Estimated by a model fitted to DFT

3C-CSi, defect pair of an Ag-on-Si substitution and a Si vacancy (Ag_Si–V_Si) by surrogate hybrid DFT (HSE06) (remark: shallow levels aren't counted) → transition level above valence band (-2/-3) 2.22 eV
zincblende AsGa, defect pair of an O-on-As substitution and interstitial Cu (O_As–Cuᵢ) by ML-hybrid DFT (HSE06) → binding energy (positive if they attract) (Fermi level at mid-gap) 0.47 eV